Machine-learning estimates, not calculations

Q: What does ML-predicted HSE06 give for sulfur at the oxygen position complexed with iodine at the oxygen position in bixbyite In2O3 (No. 206)?
A: The binding energy (positive if they attract) (I_O(+1) + S_O(+4) → I_O–S_O(+5)) is -0.71 eV.

Q: What does estimated HSE06 give for an interstitial fluorine atom complexed with an interstitial cobalt atom in corundum (Al2O3)?
A: The binding energy (positive if they attract) (Co_i(-1) + F_i(-1) → Co_i–F_i(-2)) is 0.15 eV.

Q: What does ML-HSE06 give for strontium at the lanthanum position complexed with antimony at the lanthanum position in rhombohedral perovskite AlLaO3?
A: The binding energy (positive if they attract) (Fermi level at the valence band's top) is 0.16 eV.

Task: estimate the estimated HSE06 result for an interstitial nitrogen atom complexed with an interstitial chromium atom in rock-salt MgO.
Answer: binding energy (positive if they attract) (Fermi level at mid-gap) 1.78 eV

Q: What does ML-HSE06 give for interstitial tin (Sn_i) diffusion in zinc-blende GaP (q=0)?
A: The migration barrier is 0.82 eV.

Task: estimate the ML-estimated HSE06 result for an interstitial sodium atom complexed with a substitutional palladium dopant in diamond cubic Si (No. 227) (remark: shallow levels aren't counted).
Answer: transition level below conduction band (+1/0) 0.62 eV

Q: What does surrogate HSE06 give for an interstitial fluorine atom complexed with a substitutional aluminum dopant in C (No. 227)?
A: The binding energy (positive if they attract) (Al_C(+1) + F_i(-1) → Al_C–F_i(0)) is 2.94 eV.

Q: What does ML-estimated HSE06 give for tungsten at the aluminum position complexed with tantalum at the aluminum position in 2H-AlN?
A: The binding energy (positive if they attract) (Fermi level at the conduction band's bottom) is 1.21 eV.

Task: estimate the estimated HSE06 result for magnesium at the scandium position complexed with cadmium at the scandium position in cubic O3Sc2 (No. 206) (remark: shallow levels aren't counted).
Answer: transition level above valence band (-1/-2) 1.35 eV

Task: estimate the ML-estimated r²SCAN result for interstitial ruthenium (Ru_i) diffusion in garnet Al5O12Y3 (q=0).
Answer: migration barrier 0.93 eV

Task: estimate the estimated HSE06 result for B on Zn's site next to Li on Zn's site in wurtzite ZnO (P63mc).
Answer: binding energy (positive if they attract) (Fermi level at the conduction band's bottom) 0.63 eV

Task: estimate the ML-r²SCAN result for interstitial chromium (Cr_i) diffusion in cuprite Cu2O (q=+1).
Answer: migration barrier 0.34 eV

Task: estimate the ML-estimated HSE06 result for magnesium at the lanthanum position complexed with gallium at the lanthanum position in hexagonal La2O3.
Answer: binding energy (positive if they attract) (Ga_La(0) + Mg_La(+1) → Ga_La–Mg_La(+1)) 0.53 eV

Q: What does estimated HSE06 give for Ge on Ga's site next to Si on O's site in β-Ga2O3 (C2/m)?
A: The binding energy (positive if they attract) (Ge_Ga(+1) + Si_O(+4) → Ge_Ga–Si_O(+5)) is -1.01 eV.

Task: estimate the estimated HSE06 result for a vacant silicon site complexed with tungsten at the silicon position in 4H-CSi (remark: shallow levels aren't counted).
Answer: transition level below conduction band (+1/0) 2.08 eV

Task: estimate the ML-predicted HSE06 result for an interstitial carbon atom complexed with tungsten at the gallium position in cubic AsGa (remark: shallow levels aren't counted).
Answer: transition level above valence band (+1/0) 0.77 eV

Q: What does ML-estimated HSE06 give for S on O's site next to interstitial Fe in HfO2 (Pca21)?
A: The binding energy (positive if they attract) (S_O(0) + Fe_i(+1) → S_O–Fe_i(+1)) is 0.38 eV.

Task: estimate the ML-HSE06 result for interstitial gallium complexed with tungsten at the gallium position in wurtzite GaN (No. 186) (remark: shallow levels aren't counted).
Answer: transition level above valence band (+4/+3) 0.65 eV

Q: What does ML-estimated HSE06 give for titanium at the hafnium position complexed with carbon at the hafnium position in ordered Hf0.5Zr0.5O2 (No. 7) (ordered alloy structure)?
A: The binding energy (positive if they attract) (Fermi level at the conduction band's bottom) is -0.52 eV.

Task: estimate the ML-estimated HSE06 result for lanthanum at the zirconium position complexed with indium at the zirconium position in baddeleyite (O2Zr).
Answer: binding energy (positive if they attract) (Fermi level at the host's own trapped hole's level) 0.98 eV

Task: estimate the surrogate HSE06 result for an interstitial lithium atom complexed with a vacant oxygen site in α-quartz O2Si (No. 154) (remark: shallow levels aren't counted).
Answer: transition level above valence band (+3/+1) 1.69 eV

Task: estimate the ML-HSE06 result for B on Si's site next to interstitial Cu in HfSiO4 (I41/amd) (remark: shallow levels aren't counted).
Answer: transition level above valence band (0/-2) 6.34 eV

Q: What does ML-predicted HSE06 give for a tellurium-vacancy complex in diamond-cubic Ge (No. 227)?
A: The binding energy (positive if they attract) (between neutral defects) is 3.06 eV.

Q: What does ML-r²SCAN give for N migration by the vacancy mechanism in TiSi2 (Fddd) (C54, on Si's site, paired with a vacancy of Si)?
A: The migration barrier is 1.17 eV.